# Values estimated by a neural network

ML-r2SCAN predicts that Al6Ga12Mg (space group R-3) has a N(EF) of 0.368 per eV per atom.
ML-r²SCAN+U predicts that Sr2CoRuO6 (space group C2/m) has a magnetic energy difference ΔE = E_other − EFM (lowest-energy other order) of -74 meV per magnetic atom.
ML-r²SCAN+U gives CoNd4O8 (space group C2/c) (remark: 4f levels left out) a predicted dE_g^dir/d ln V of 2.09 eV.
ML-r2SCAN gives AgAu2Cr10Mn9Rh2 (space group Cm) a current spin polarization of 22 %.